ML-DFT (r2SCAN) gives Ag₃PdSr [P2₁/m] a ħω_p of 4.46 eV.
ML-DFT (r2SCAN) predicts that Ca2ScAl4Ga3 [P-4m2] has an enthalpy of formation of -0.40 eV/atom.